# Surrogate-model predictions for possibly hypothetical materials

[ML-r2SCAN meta-GGA] RuAl on GaSb(001): interface energy = 0.90 J/m²
[ML-r2SCAN meta-GGA] amorphous Ba51Y49 (remark: a learned potential made the glass): formation energy = 0.04 eV/atom
[ML-r2SCAN+rVV10 with HSE06 band edges] Sn (100)–MgTiO3 (10−14) (ilmenite type) interface: electron barrier = 1.03 eV
[ML-r2SCAN meta-GGA] FeCuSi3B3 [Fm-3m], Si and Fe on each other's sites, charge: 0: energy to exchange two nearby atoms = 1.98 eV